Estimates from a network trained on simulations for materials that may not exist (not calculations):

| Compound | Space group | Functional | Formation energy [eV/atom] |
|---|---|---|---|
| triclinic Zr17H15BrN4 | P-1, No. 2 | ML-r²SCAN+rVV10 | -0.86 |
| orthorhombic Fe2CoAg6 intermetallic | Fmmm, No. 69 | ML-DFT-r2SCAN | 0.17 |